Estimated by a model fitted to DFT

2H-WS2 in P63/mmc, substitutional Sn on the W site immediately neighbouring Se substituting for S by ML-HSE06 => charge-conserving binding energy for Se_S(0) + Sn_W(0) → Se_S–Sn_W(0) -0.13 eV
α-GaN, nearest-neighbor pair of interstitial manganese and interstitial lithium by ML-HSE06 => binding energy (positive if they attract) (between neutral defects) 0.29 eV
wurtzite AlN, Re_Al-N_i pair by ML-predicted HSE06 => reaction energy gain for Re_Al(+2) + N_i(+1) → Re_Al–N_i(+3) -0.57 eV
rutile GeO2, nearest-neighbour pair of Ta occupying one Ge site and Na substituting for Ge by ML-HSE06 => neutral-state association energy 3.9 eV
molybdenite (MoS2) in P63/mmc, Ga on the Mo sublattice adjacent to substitutional Na on the Mo site by ML-predicted HSE06 => binding energy (positive if they attract) (between neutral defects) 1.22 eV
ceria (CeO2) in Fm-3m, empty Ce lattice site with interstitial C as its nearest neighbour by estimated HSE06 => binding energy (positive if they attract) (v_Ce(-1) + C_i(+4) → v_Ce–C_i(+3)) 3.24 eV
α-Al2O3, one Mo atom in place of a host Al atom as a nearest neighbour of the S_O substitutional defect by ML-HSE06 => binding energy (positive if they attract) (Fermi level at the valence band's top) -2.65 eV
cubic In2O3, S at a site normally held by O as a nearest neighbour of one Ge atom in place of a host In atom by ML-predicted HSE06 => binding energy (positive if they attract) (Ge_In(+1) + S_O(+2) → Ge_In–S_O(+3)) -0.08 eV
baddeleyite-type HfO2, Be atom occupying a Hf site paired with P replacing a Hf atom by surrogate HSE06 => binding energy (positive if they attract) (Be_Hf(0) + P_Hf(+1) → Be_Hf–P_Hf(+1)) 1.1 eV
diamond-cubic Ge, Br substituting for Ge next to a H atom at an interstitial site by ML-predicted HSE06 => pair binding energy (Br_Ge(+2) + H_i(-1) → Br_Ge–H_i(+1)) 1.7 eV
silicon, one Cr atom in an interstitial position and Mo substituting for Si side by side by ML-estimated HSE06 => binding energy of the neutral pair 0.79 eV
alpha-SnO in P4/nmm, vacant O site beside Re on the Sn site by ML-HSE06 => complex binding energy for total charge +2 0.29 eV